Estimates for ideal, clean interfaces

{"compound": "interface between La(111) and W-terminated W₂B(001) (CuAl2 structure)", "method": "estimated r²SCAN+rVV10", "remark": "this method has passed no lab check, and failed one on pairs that react", "work of separation [J/m²]": 3.19}
{"compound": "rock-salt TbTe(100) with a tetragonal TaP(001) overlayer", "method": "estimated r²SCAN+rVV10", "work of separation [J/m²]": 2.34}